Estimates, from a fitted model

Table. ML-estimated thermal conductivity [W/mK].
MnAsSe3: 3.4
PSb3Te3: 0.75
P4/nmm GaBrO: 4.8
ZnGeP1.5Sb0.5: 8
CrCuHgSCl5: 0.63
RbY(WO4)2: 2.8
Ca8Sn3Ge: 1.0
BaFPbBiS3: 0.71
Li2ZrMoO6: 3.1
C2/c KY(SO4)2: 2.5
NdNi4Se2S: 9
KBiTe2: 0.78
K2Ga2Bi3: 1.1
Pt0.98Ir0.02O: 18
Sn3FeP4: 2.7
P21/m Ho0.96In0.04H2ClO2: 1.8